Estimates, from a fitted model

For each compound: ML-estimated refraction index; ML-estimated thermal conductivity λ [W/(m K)]
Sr2Cu7As6O24 is 1.87, 2.36
VCO3 is 2.05, 8.4
SrLiH6Br3O3 is 1.68, 0.87
Cd2HfF8(H2S)6 is 1.69, 1.01
KCuBr3 is 1.87, 0.72
Li0.7Ag0.3NO3 is 1.67, 1.23
CuH4Cd2(BrO2)2 (P4mm) is 1.86, 1.95
Cs2Ca2Cr3O12 is 1.81, 1.67
FeAu3I6N6 is 2.53, 1.32
TeH6 (Pnma) is 1.81, 2.40